Approximate values from a learned model for materials that may not exist

Calculations on W4Zn2GeMg [P4/mmm] with ML-DFT-r2SCAN yield an energy of formation of 0.19 eV/atom. Calculations on amorphous Al63Li19P10Si8 oxide with ML-r2SCAN+rVV10 (remark: a learned potential made the glass) yield a density of 2.75 g/cm³.